# Approximate values from a learned model for possibly hypothetical materials (not calculations)

- Ta6WC7 [P-62m], (11-20) surface: ML-DFT-r2SCAN surface energy 3.0 J/m²
- AlMg₂TeAs₉ [P2₁3, No. 198]: ML-r²SCAN and r²SCAN+rVV10 static dielectric constant 13
- WTi₂O₆ [C2/m, No. 12]: ML-DFT-HSE06 estimated band gap 0.5 eV
- amorphous SiO₂–HfO₂ dielectric stack incorporating a layer of In–P–O with cation fractions of 75% In and 25% P: ML-DFT-r2SCAN (remark: a learned potential made the glass; this method failed a lab check; the HfO2 is largely crystalline) threshold shift -0.19 V
- Zr₄MgC₃ [P6₃/mmc, No. 194]: ML-DFT-r2SCAN phonon-limited resistivity at 300 K 43 μΩ cm
- glassy SiMgYOxNy (Si:Mg:Y = 80:16:4, O:N = 46:54): ML-DFT-r2SCAN (remark: a learned potential made the glass) static dielectric constant 8
- Sn₃Cu₃Ga₂Sr₂Ge₂ [C2/m, No. 12]: ML-DFT-r2SCAN estimated band gap 0.0 eV
- antifluorite Na₂Te(111) contacted by δ-Ni₂Si(100): ML-r²SCAN+rVV10 with HSE06 band edges (remark: this method failed a lab check) electron barrier 0.7 eV
- Ag2ZnGeS4 [I-4], V on Zn's site: ML-DD-RSH-CAM (remark: further charges may be stable) transition level above valence band (+1/0) 1.5 eV
- Co₂GeO₅ [Cmcm, No. 63], point defect Br_O, optimal growth conditions for forming the defect: ML-r²SCAN with HSE06 band edges (remark: further charges may be stable) formation energy with Fermi level in mid gap 2.8 eV
- monolayer ZrSe2 on CoSi2(111): ML-r²SCAN+rVV10 unrelaxed work of separation 0.7 J/m²
- ScAc₃B₂N₆ [P3̄m1, No. 164]: ML-DFT-r2SCAN electron effective mass 0.5 electron masses
- In₆HfSb₃S₅ [P312, No. 149]: ML-DFT-HSE06 estimated band gap 0.0 eV
- P in the Cu matrix (T = 650 K): ML-DFT-r2SCAN free energy of segregation to grain boundaries -0.9 eV
- Th₈C₇ [R3m, No. 160]: ML-DFT-r2SCAN estimated band gap 0.0 eV
- zinc blende-type BN(110) covered by Ca(001): ML-r²SCAN+rVV10 with HSE06 band edges electron barrier 2.0 eV